This document contains no calculations or measurements, only machine-learned estimates of what each named method would give. Some random noise has been added.

Note that the surrogate HSE06 binding energy (positive if they attract) (between neutral defects) for the Na_Si–Au_i complex in silicon-I is 3.4 eV.
Based on surrogate HSE06, the E$_{b}$ (neutral defects, energy released on pairing) for a zinc interstitial neighboring substitutional selenium in Si-I is estimated at about 1.2 eV.
System: S on Ge's site next to vanadium on Ge's site in zinc-blende SiGe (F-43m, an ordered alloy); functional: surrogate HSE06; binding energy (positive if they attract) (between neutral defects): 1.0 eV.
For the binding energy (positive if they attract) (between neutral defects) of a N–Fe defect pair (N_{Si}–Fe_{i}) in diamond cubic Si, surrogate HSE06 yields 1.9 eV.
When an iron–antimony defect pair (Fe_Si–Sb_Si) in zinc-blende SiGe (#216, alloy with ordered site occupancy) is treated with surrogate HSE06, the E_bind (positive if bound) for neutral defects is 1.73 eV.
For reference, the surrogate HSE06 complex binding energy (neutral pair from neutral constituents, positive means attraction) for a tin–tantalum defect pair (Sn_{Si}–Ta_{i}) in elemental silicon is 0.28 eV.
At the surrogate HSE06 level, the binding energy (positive if they attract) (between neutral defects) for Nb on Si's site next to interstitial Na in diamond cubic Si (Fd-3m) is 1.4 eV.
This section concerns the S interstitial attached to a dopant-vacancy complex of composition Ga3V in α-Ge (remark: all defects neutral), whose incremental interstitial binding energy in surrogate HSE06 is 5.5 eV.
Modelling Sn on Ge's site next to Sr on Ge's site in diamond-cubic Ge (Fd-3m) with surrogate HSE06, one finds that the pair binding energy (positive if bound) for neutral defects is 0.1 eV.
At the surrogate HSE06 level, the binding energy of the complex for neutral defects (> 0 is attractive) for Na on Si's site next to O on Si's site in diamond cubic Si (Fd-3m) is 3.25 eV.
